Estimates from a network trained on simulations for real and hypothetical materials

| Crystal | Symmetry | Case | Theory | Surface formation energy [J m-2] |
|---|---|---|---|---|
| orthorhombic TaIn intermetallic | Cmcm | (3 1 0) surface plane | ML-DFT (PBEsol) | 1.19 |
| orthorhombic Y6Pd5Au intermetallic | Immm | (0 1 1) surface plane | ML-DFT (r2SCAN) | 1.20 |
| orthorhombic strontium copper fluoride (Sr2CuF6) | Cmce | (1 1 1) surface plane | ML-r²SCAN+U+rVV10 | 0.67 |
| tetragonal molybdenum rhenium ruthenium germanide (Mo7Re4RuGe2) | P4/mmm | (0 0 1) surface plane | ML-DFT (r2SCAN) | 1.68 |
| (1 3 1)-oriented orthorhombic ReSiGe surface | Cmcm | - | ML-DFT (r2SCAN) | 1.55 |
| (0 0 1)-oriented orthorhombic strontium orthostannate surface | Ama2 | - | ML-r²SCAN+rVV10 | 1.00 |
| (1 0 2)-oriented monoclinic YInCu2BiTe7Pd surface | P2 | - | ML-r²SCAN+rVV10 | 0.48 |
| orthorhombic yttrium indium oxide (Y3InO6) | Cmc2_1 | (0 1 0) surface plane | ML-r²SCAN+rVV10 | 1.54 |
| (1 1 1)-oriented cubic cesium hexachlorogermanate surface | Fm-3m | - | ML-r²SCAN+rVV10 | 0.16 |
| (11-22)-oriented trigonal ZnGaCoAs2Se surface | P3m1 | - | ML-DFT (r2SCAN) | 0.78 |
| (11-20)-oriented trigonal DyPa2Te2As3 surface | P-3m1 | - | ML-DFT (r2SCAN) | 0.89 |
| (1 1 1)-oriented tetragonal Ti2P2Ga surface | P4/mbm | - | ML-DFT (r2SCAN) | 1.03 |
| CuCd2AlS4 | I-4 | (103) surface | ML-r²SCAN+rVV10 | 0.81 |
| AgAsN2 | P4/n | (121) surface | ML-DFT (r2SCAN) | 0.76 |
| hexagonal Nb5Mo4Fe intermetallic | P-6m2 | (11-22) surface plane | ML-DFT (r2SCAN) | 2.80 |
| hexagonal aluminum vanadium iron germanide (Al4VFe6Ge4) | P6_422 | (21-31) surface plane | ML-DFT (r2SCAN) | 1.61 |